Approximate values from a learned model for real and hypothetical materials (not first-principles results):

At the ML-RPBE level, a (010)-oriented MnFe6Al5 surface in Cmmm, No. 65 shows a CO adsorption energy (RPBE) of -1.64 eV.

According to ML-r2SCAN+rVV10, Sr2BiBr in R-3m, No. 166 (temperature: 300) has a κL (avg., isotopically pure, 300 K, r2SCAN-BTE) of 0.87 W/m-K.

According to ML-DFT (r2SCAN), a (010)-oriented Ta3AsC surface in Cmcm, No. 63 has a surface energy of 1.71 J/m^2.

According to ML-r2SCAN+rVV10, Sr3Sn2O7 in Cmmm, No. 65 (remark: without LO-TO splitting) has an ω_max(Γ) of 778 cm⁻¹.

At the ML-hybrid DFT (HSE06) level, RbTlGeO4 in P21/m, No. 11 shows a predicted Eg of 2.93 eV.

According to ML-r2SCAN+rVV10, a (001)-oriented HfPt2O surface in Pnna, No. 52 has a surface energy of 1.47 J/m^2.

At the ML-r2SCAN+rVV10 level, CdSn3GeHSBr9 in P-1, No. 2 shows an E_form of -0.72 eV/atom.

At the ML model of a learned potential level, amorphous Si23Sb7Te58Se12 shows a mass per unit volume of 4.49 g/cm3.